Estimated by a model fitted to DFT

gold (Au), vacancy-assisted diffusion of substitutional vanadium on Au sites
functional: ML-predicted r2SCAN
migration barrier: 0.67 eV